Estimates, from a fitted model

Columns: ML-estimated incompressibility [gigapascals]; ML-estimated linear coefficient of thermal expansion [10⁻⁶/K]; ML-estimated elastic modulus [GPa]; ML-estimated θ_D [kelvins]
BaFe2As0.98P1.02 = 76 12.1 120 344
PNbCr2O8 = 119 5.9 200 590
Co3Ge [P6_3/mmc] = 190 13.4 180 390
F2 = 4.01 44.1 9 157
Co0.3Cr0.7 = 210 11.2 270 534
Fe2.8906In0.0894O4 = 183 10.5 170 524
RbSr2Br5 = 17.9 32.9 21 149
Tm0.9408Sm0.0192Te = 63 13.4 64 176